Machine-learning estimates, not calculations

At the ML-estimated r²SCAN+rVV10 level, P63/mmc Ti(10-11) on Fm-3m Pb(110) shows an interface separation energy of 2.32 J/m2.

According to ML-estimated r²SCAN+rVV10, Fm-3m ZrC(100) on Fd-3m MgCu2(110) has an interface separation energy of 2.68 J/m2.

According to ML-estimated r²SCAN+rVV10, Fm-3m TiC(100) on P-3m1 Tm2O2S(0001) (remark: this method failed a lab check: work of separation) has an interface separation energy of 1.38 J/m2.

At the ML-estimated r²SCAN+rVV10 level, P21/c Pd7Se2(10-1) on Pm-3n V3Ge(100) shows an interface separation energy of 4.05 J/m2.

According to ML-estimated r²SCAN+rVV10, the Fm-3m Cu (100)/P6/mmm TiB2 (0001) interface has an interface separation energy of 4.67 J/m2.

At the ML-estimated r²SCAN+rVV10 level, the I4/mmm Bi2O2Se (103)/Ia-3 Mg3P2 (110) interface shows an interface separation energy of 1.33 J/m2.

At the ML-estimated r²SCAN+rVV10 level, the Fm-3m LiH (100)/C2/m Al2O3 (100) interface shows an interface separation energy of 1.3 J/m2.

According to ML-estimated r²SCAN+rVV10, Pm-3m Ti3InN(100) on I-42d ZnSnAs2(100) (remark: this method failed a lab check: work of separation) has an interface separation energy of 2.73 J/m2.

At the ML-estimated r²SCAN+rVV10 level, the P6/mmm TaB2 (0001)/I4/mcm CoSn2 (100) interface shows an interface separation energy of 2.95 J/m2.

At the ML-estimated r²SCAN+rVV10 level, I4/mmm Hf3Te2(001) on Pm-3m ZrRu(100) shows an interface separation energy of 1.76 J/m2.

According to ML-estimated r²SCAN+rVV10, the P63/mmc TaS2 (0001)/R-3m NaHoS2 (0001) interface (remark: this method failed a lab check: work of separation) has an interface separation energy of 0.38 J/m2.

At the ML-estimated r²SCAN+rVV10 level, P4/mmm FeNi(001) on P63/mmc Ti2GaN(0001) shows an interface separation energy of 4.8 J/m2.

At the ML-estimated r²SCAN+rVV10 level, the P-62m Pt2Ge (10-11)/P63/mmc Os (0001) interface shows an interface separation energy of 3.86 J/m2.

According to ML-estimated r²SCAN+rVV10, I4/mmm TiAl3(001) on Pm-3n Nb3Pt(100) has an interface separation energy of 4.41 J/m2.

At the ML-estimated r²SCAN+rVV10 level, the P4/mmm FePt (001)/I4/mmm TiGa3 (001) interface shows an interface separation energy of 5.13 J/m2.

According to ML-estimated r²SCAN+rVV10, Pm-3m BaMoO3(110) on Pm-3m TiIr3(110) has an interface separation energy of 2.95 J/m2.

At the ML-estimated r²SCAN+rVV10 level, the Fm-3m CoSi2 (110)/I4/mmm WSi2 (110) interface shows an interface separation energy of 3.99 J/m2.

At the ML-estimated r²SCAN+rVV10 level, the Im-3m V (100)/I41/amd Zr9S2 (001) interface shows an interface separation energy of 3.74 J/m2.

At the ML-estimated r²SCAN+rVV10 level, the Fm-3m Au (110)/I41/amd YSi2 (101) interface shows an interface separation energy of 2.68 J/m2.

According to ML-estimated r²SCAN+rVV10, the Pnma SrNbO3 (010)/C2/m BiSe2 (100) interface (remark: this method failed a lab check: work of separation) has an interface separation energy of 1.85 J/m2.

At the ML-estimated r²SCAN+rVV10 level, the P63/mmc AuSn (0001)/Pnma PdGe (011) interface shows an interface separation energy of 2 J/m2.

At the ML-estimated r²SCAN+rVV10 level, N-terminated tungsten carbide-type TaN (0001) covered by CoAl (110) (remark: this method has passed no lab check, and failed one on pairs that react) shows a work of interfacial separation per unit area of 4.15 J/m2.

At the ML-estimated r²SCAN+rVV10 level, the P-3m1 Pr2O2S (0001)/P-3m1 MgI2 (0001) interface shows an interface separation energy of 0.34 J/m2.

According to ML-estimated r²SCAN+rVV10, the P63/mmc Nb2AlC (0001)/I4/mcm CoSn2 (101) interface has an interface separation energy of 3.46 J/m2.

At the ML-estimated r²SCAN+rVV10 level, the P21/m Ir4Si5 (001)/Cmce LaOS (110) interface (remark: this method failed a lab check: work of separation) shows an interface separation energy of 1.62 J/m2.

According to ML-estimated r²SCAN+rVV10, Fm-3m Pt(111) on Pnnm InS(100) (remark: this method failed a lab check: work of separation) has an interface separation energy of 1.38 J/m2.

According to ML-estimated r²SCAN+rVV10, the I4/mcm Ba3SiO5 (001)/Pa-3 MgTe2 (100) interface has an interface separation energy of 0.97 J/m2.

At the ML-estimated r²SCAN+rVV10 level, I4/mcm W5Si3(110) on Pm-3n Mo3Ga(110) shows an interface separation energy of 5.3 J/m2.

According to ML-estimated r²SCAN+rVV10, the I4/mmm RbAgO (110)/R-3 ZnSnF6 (01-12) interface has an interface separation energy of 0.59 J/m2.

According to ML-estimated r²SCAN+rVV10, the Fm-3m Cu (100)/Pnma SrHfO3 (001) interface (remark: this method failed a lab check: work of separation) has an interface separation energy of 1.19 J/m2.

According to ML-estimated r²SCAN+rVV10, the R-3m PtCoO2 (0001)/Pm-3m BaSnO3 (100) interface (remark: this method failed a lab check: work of separation) has an interface separation energy of 3.48 J/m2.

At the ML-estimated r²SCAN+rVV10 level, the R-3m TlBiS2 (01-12)/P-4m2 Ga2AsP (100) [zincblende (110)] interface shows an interface separation energy of 0.63 J/m2.